All values below are estimates from a machine-learned model of what the named method would give, not calculations or measurements. Some random noise has been added.

The ML-predicted HSE06 result for the neutral complex binding energy of a pair of adjacent defects in LaAlO3 comprising Re occupying one La site and a single Nb interstitial is about 7.3 eV.
System: interstitial F in the first coordination shell of an empty Se lattice site in zinc-blende ZnSe; functional: ML-predicted HSE06; defect binding energy (pair and separate parts all uncharged, positive means bound): about 4.6 eV.
For one P atom in place of a host Si atom at an interface site in the RuO2 (rutile type)/SiGe(110) stack (remark: an idealized interface), ML-predicted r2SCAN gives the bulk-to-interface transfer energy (dopant energy at the best interface site minus that in the semiconductor) as about -1.12 eV.
Within ML-predicted HSE06, the binding energy (neutral pair relative to its separate neutral parts, positive if bound) for Au substituting for Ge and the Na interstitial in adjacent positions in the germanium lattice comes to 1.0 eV.
The ML-predicted HSE06 binding energy (cost of moving the two defects far apart, all species neutral) for Ga on a host lattice site in the first coordination shell of a single Nb atom replacing Ge in Ge is 0.5 eV.
Going by ML-predicted HSE06, the binding energy (energy released when two neutral defects form a neutral pair) for a single Cl interstitial as a nearest neighbour of the Pd_Al substitutional defect in wurtzite AlN should be 2.8 eV.
ML-predicted HSE06 pair dissociation energy (energy needed to split the neutral pair into isolated neutral defects) for Se substituting for O next to the Cu interstitial in rutile TiO2: 0.2 eV.
The ML-predicted HSE06 number for the complex binding energy (sum of the two neutral formation energies minus that of the neutral pair) of Al at a site normally held by Si in the first coordination shell of Ta substituting for Si in Si (Fd-3m) is 0.64 eV.
Note that the ML-predicted HSE06 pair dissociation energy (energy needed to split the neutral pair into isolated neutral defects) for the Ag interstitial paired with one S atom in an interstitial position at nearest-neighbour distance in SiGe is about 1.12 eV.
The binding energy (separated minus paired, all defects neutral) that ML-predicted HSE06 assigns to a single Ni interstitial adjacent to the F interstitial in C is 4.9 eV.
For reference, the ML-predicted r2SCAN relaxed separation energy per unit area for a film of In(101) on MgF2(110) (rutile structure) with 7.1 S atoms per square nanometre at the interface (remark: not checked against measurements) is 0.3 J/m².
At the ML-predicted r2SCAN level, the dopant segregation energy (positive if the dopant prefers the semiconductor interior to every interface site) for an interface between NbNi3 (relaxed from COD 1522733) and Si(001) containing Sn substituting for Si (remark: an idealized interface) is 0.0 eV.
With ML-predicted r2SCAN, the segregation energy per atom (most stable interface position minus a position inside the semiconductor) for interstitial W at the junction of PdGe and Ge(001) (remark: an idealized interface) is about -2.4 eV.
In the case of interstitial Al directly beside H on the Si sublattice in SiGe, ordered as zinc blende (the real alloy is random), the pair stabilization energy (energy saved by combining two neutral defects into a neutral complex) from ML-predicted HSE06 is 4.5 eV.
With ML-predicted r2SCAN, the interfacial work of separation for the Zn(0001)/SrMoO4(001) (scheelite structure) boundary decorated with a sheet density of 9.2e14 B atoms per cm² (remark: not checked against measurements) is 0.3 J/m2.
Estimated relaxed work of separation for the Pb(001)/C40-type TaSi2(10-11) junction incorporating 8.1e14 Cl atoms per square centimetre (remark: not checked against measurements) (ML-predicted r2SCAN): 0.1 J/m².
The ML-predicted r2SCAN+rVV10 work of separation (relaxed separated slabs minus the joined interface, per unit area, with the impurity on its preferred side) for the Cu(001)/WC-ended W2C(110) (ζ-Fe2N structure) boundary decorated with Cl at 11.3 atoms per nm² (remark: this method has passed no lab check, and failed one on pairs that react) is 1.82 J/m2.
As for a vacant site bordered by one As and three S in substitutional positions in silicon, the cluster binding energy (isolated neutral vacancy and dopants minus the neutral cluster) with ML-predicted HSE06 comes out at 10.2 eV.
